Surrogate-model predictions for possibly hypothetical materials (not simulated directly):

1. alumina in Pna2_1, beryllium dopant on an aluminum site: ML-r2SCAN with HSE06 band edges (remark: further charges may be stable) transition level above valence band (0/-1) 1.9 eV